Task: estimate the ML-r²SCAN+rVV10 result for amorphous SiZrON (36.9 at.% Si, 2.4 at.% Zr, 24.9 at.% O and 35.8 at.% N) (remark: a learned potential made the glass).
Answer: ρ 3.0 g/cm³

Q: What does ML-r²SCAN+rVV10 give for Mg3NF3(100)/SnSe(010) [Cmcm] (remark: this method failed a lab check)?
A: The work of separation W_sep is 0.5 J m⁻².

Task: estimate the ML-r2SCAN meta-GGA result for Y14Cr9FeB12 (I4/mmm, #139).
Answer: E_form -0.2 eV atom⁻¹

Q: What does an ML model of a dielectric-dependent hybrid + SOC give for β-Al0.5In0.25Ga1.25O3/β-AlGaO3 on β-AlGaO3(−201) (remark: this method failed a lab check)?
A: The valence band discontinuity ΔEv (positive if higher in β-Al0.5In0.25Ga1.25O3) is 0.4 eV.

Q: What does ML-r²SCAN+rVV10 give for Mg3InSb3 (Pna2_1, #33)?
A: The isotropic average of the lattice thermal conductivity tensor at room temperature without isotopic disorder (phonon Boltzmann equation, r2SCAN meta-GGA) is 1.1 W/(m·K).

Q: What does ML-r2SCAN meta-GGA give for Va(V)^{0} in Ca4V2O9 (P-1, #2) (μ_V at the V-rich limit)?
A: The defect formation energy is 12.3 eV.

Task: estimate the ML-DD-RSH-CAM result for Va(O) in Mg2V2O7 (P2_1/c, #14) (remark: further charges may be stable).
Answer: transition level ε(+/0) measured from the VBM 5.1 eV

Q: What does an ML model of a dielectric-dependent hybrid + SOC give for the PbSn0.5Ti0.5O3/Ca0.5Pb0.5SnO3 heterojunction, coherently strained to (001)-oriented SrTiO3 (remark: this method failed a lab check)?
A: The valence band discontinuity ΔEv (positive if higher in PbSn0.5Ti0.5O3) is 0.0 eV.

Q: What does an ML model of a dielectric-dependent hybrid + SOC give for the BiLuO3/BaSnO3 heterojunction, coherently strained to (001)-oriented BiLuO3 (remark: this method failed a lab check)?
A: The conduction band discontinuity ΔEc (positive if higher in BaSnO3) is -1.9 eV.

Q: What does ML-r2SCAN meta-GGA give for the Lu5Si3/Si(111) interface, with segregated Mg?
A: The specific interfacial energy is 0.7 J m⁻².

Q: What does ML-r2SCAN meta-GGA give for amorphous Mg52Y48 oxide (remark: a learned potential made the glass)?
A: The dielectric constant κ (static) is 15.

Q: What does ML-HSE06 hybrid DFT give for the (0001) CaSb2O6 surface (P-31m, #162) (from the bulk band edges)?
A: The ionization potential is 6.7 eV.

Task: estimate the ML-HSE06 hybrid DFT result for KCrGe2O6 (P2_1/c, #14).
Answer: estimated E_gap 4.4 eV

Task: estimate the ML model of a dielectric-dependent hybrid + SOC result for the Ba0.5Ca0.5TiO3/Sr0.5Ca0.5ZrO3 heterojunction, coherently strained to (001)-oriented CaHfO3 (remark: this method failed a lab check).
Answer: valence band discontinuity ΔEv (positive if higher in Ba0.5Ca0.5TiO3) 0.8 eV

Task: estimate the ML-r²SCAN with HSE06's shift result for amorphous Se-Sn (29 at.% Sn, balance Se) (remark: a learned potential made the glass; this method failed a lab check).
Answer: estimated Tauc-plot optical bandgap 1.1 eV

Task: estimate the ML-r²SCAN+U result for Mg2Ni(BO3)2 (R-3m, #166).
Answer: effective mass (holes) 2.8 m_e

Q: What does ML-r²SCAN with HSE06's shift give for amorphous AlSiYON (24.8 at.% Al, 9.5 at.% Si, 5.1 at.% Y, 53.9 at.% O and 6.7 at.% N) (remark: a learned potential made the glass; this method failed a lab check)?
A: The estimated Tauc-plot optical bandgap is 5.5 eV.

Task: estimate the ML-r2SCAN meta-GGA result for Zr2Pd4AgSb (R-3m, #166).
Answer: ħω_p 3.3 eV

Task: estimate the ML-r2SCAN meta-GGA result for the (101) LaGa2Si2 surface (I4/mmm, #139).
Answer: vacuum work function 3.2 eV

Q: What does ML-r²SCAN with hybrid band edges give for the Hf0.8Zr0.2O2/InGaAs2 insulator-semiconductor interface (remark: a learned potential made the glass; this method failed a lab check)?
A: The conduction-edge offset (Hf0.8Zr0.2O2 minus InGaAs2) is 2.7 eV.

Q: What does ML-r2SCAN meta-GGA give for Ni5AlP (P4/mmm, #123)?
A: The rigidity modulus is 99 GPa.

Task: estimate the ML-r2SCAN meta-GGA result for a dilute Sb solute in Cu (Fm-3m).
Answer: solution energy relative to the elemental solute 0.9 eV

Task: estimate the ML-r2SCAN meta-GGA result for an amorphous SiO2/HfO2 gate stack with 75% Po–25% Zr oxide dipole layer (remark: a learned potential made the glass; this method failed a lab check; the HfO2 is largely crystalline).
Answer: threshold voltage shift -0.78 V

Q: What does an ML model of the study of adsorption in HSE06 (starting from r²SCAN+rVV10's structures) give for the (113) ScAu6Si2 surface (P4/mmm, #123)?
A: The hybrid-DFT (HSE06) adsorption energy for *S is -1.4 eV.